Output of a DFT surrogate for materials that may not exist.

HfTi3Zn2 (P4mm) | ML-r2SCAN | plasma frequency: 3.06 eV
SrCd2(SO4)3 (P1), (111) surface | ML-r2SCAN | surface energy: 0.46 J/m²
LaMn6Bi10Pd7 (P3m1) | ML-r2SCAN | phonon-limited resistivity at 300 K: 48 μΩ cm
SrCd2As2 (P-3m1), at 300 K | ML-r2SCAN+rVV10 | isotopically pure lattice thermal conductivity: 3.4 W/(m K)
CdSnTe2 (I-42d), (110) surface, from the bulk band edges | ML-r2SCAN+rVV10 | ionization energy: 4.77 eV
Fe4Ga2O9 (P-3c1), (0001) surface | ML-r2SCAN | ionization energy: 5.44 eV
amorphous SiO₂/HfO₂ gate stack with 75% La–25% Sn oxide dipole layer | ML-r2SCAN (remark: a learned potential made the glass; this method failed a lab check; the HfO2 is largely crystalline) | threshold shift: -0.525 V
InAgTeSe (Cc, #9), point defect Mg(In) | ML-r2SCAN+rVV10 with HSE06 band edges (remark: further charges may be stable) | transition level above valence band (0/-1): 0.01 eV
GaRb₃O₃ (C2/m, #12) | ML-r2SCAN | static dielectric constant: 9.0
single-layer PtTe₂ supported on In(101) | ML-r2SCAN+rVV10 with HSE06 band edges (remark: this method failed a lab check) | electron barrier: 0.60 eV
Mn10Nb6W9 (Cmm2), (001) surface | ML-r2SCAN | surface energy: 2.64 J/m²
C3S (Ca₃SiO₅) (P4/ncc, #130), (100) surface, from the bulk band edges | ML-r2SCAN | ionization energy: 4.09 eV